Estimates, from a fitted model

Table. ML-estimated band gap energy [electron-volts].
KS₄Y, 2.54
In₀.₅As₁.₅S₃, 1.93
GeKP (P6₃mc, #186), 1.28
Na₀.₄Rb₁.₆PtI₆O₁₈, 2.45
Sb₀.₉₈As₀.₀₂B₃O₆, 4.98
Mn8As2O11, 3.26
CsTiPS5, 1.72
La5Cr6.33Se0.14Te6.86O4, 0.54
AgGaO₄Zn₂, 2.26
GeRb₄Te₄, 1.74
LaO₃P, 5.44
Sr0.95Ba0.05Te, 3.57
Ge₂.₉₄Si₀.₀₆N₄, 3.30
Bi₂S₂.₇₅Se₀.₂₅, 1.06
InSb0.99N0.01, 0.13
NaAlB14, 1.44
K2TeSe4, 1.65
Zn0.02Ga0.99P0.98S0.01, 2.28
InSc₃Se₆, 1.32
AsBaClO₃, 5.03
TmCr₀.₄₇Fe₀.₅₃O₃ (Pnma, #62), 1.93
ErLiTe₂ (P4̄2₁m, #113), 1.76
Zn0.3Ga0.7P0.73S0.27, 2.32
Al₂CrFeO₆, 2.12
In₁₇Na₃S₄Se₂₄Zn, 1.90
BiCuOS0.46Se0.54, 0.92
Ga₀.₂H₃C₅.₈N₅, 3.10
Ba₃Na₂S₈Sn₂, 2.71
Bi0.22Sb1.78Te3, 0.22
In₀.₂Tl₀.₈MnBr₃, 3.15
Ba₄Ge₂.₆Te₀.₄S₉Cl₂, 2.74
Gd₀.₀₅Sm₀.₉₅TaO₄, 4.99